The following values are all machine-learning estimates of the named functional's results, rather than calculations or measurements. Some random noise has been added.

ML-predicted HSE06 puts the E_bind (neutral defects, positive means attraction) for the complex formed by molybdenum-site lanthanum and lithium in an interstitial position in molybdenite (molybdenum(IV) sulfide) (P63/mmc, no. 194) at 1.83 eV.
The ML-predicted HSE06 complex binding energy for neutral pair from neutral constituents (isolated defects minus complex) for interstitial Na next to interstitial O in zinc-blende ZnSe (F-43m) is about 2.0 eV.
The entry for Ga on Si's site next to Mg on Si's site in zinc-blende SiGe (F-43m, an ordered alloy) records the ML-predicted HSE06 binding energy E_b for neutral pair from neutral constituents (isolated defects minus complex) as about 0.6 eV.
The ML-predicted HSE06 result for the complex binding energy for neutral defects (energy released on pairing) of interstitial Na next to interstitial W in zinc-blende SiGe (F-43m, an ordered alloy) is 0.6 eV.
With ML-predicted HSE06, the binding energy (positive if they attract) (between neutral defects) for Cr on Ge's site next to Te on O's site in rutile GeO2 (P42/mnm) is 0.84 eV.
